Neural-network predictions for real and hypothetical materials (not first-principles results)

ML-HSE06 + SOC run on GaAs/Al₀.₆₈₇₅In₀.₃₁₂₅As heterojunction, coherently strained to (001)-oriented InP (remark: this method failed a lab check) finished: valence-band offset (GaAs minus In₀.₃₁₂₅Al₀.₆₈₇₅As) = 0.48 eV